Surrogate-model predictions for possibly hypothetical materials.

Crystal, Symmetry, System, Theory, Remark, Result
F solute in Ti at 600 K, -, -, ML-r²SCAN, -, GB segregation free energy -0.17 eV
Nb, P6₃/mmc, dilute Cu impurity, ML-r²SCAN, -, dissolution energy from the elemental solute 0.44 eV
As₂LiTm, P4/nmm, -, ML-r²SCAN, -, free-carrier plasma frequency 5.11 eV
"crystalline TaWN₂/a-Al₂O₃, with 4.5 interfacial O atoms per nm²", -, -, ML-r²SCAN, a learned potential made the glass, unrelaxed W_sep 3.72 J/m2
Pt₂Si/AlGaN₂(0001̄) Schottky contact, -, -, ML-r²SCAN, -, interfacial energy γ 1.74 J/m2
As₃F₁₈In, P3̄c1, -, ML-r2SCAN+rVV10, without LO-TO splitting, highest Γ-point phonon frequency 804 cm-1
PSSb, P1, -, ML-r2SCAN+rVV10, -, me* 0.44 m_0
BaNa₂O₇Ta₂, Immm, -, ML-r²SCAN, without LO-TO splitting, highest Γ-point phonon frequency 845 cm-1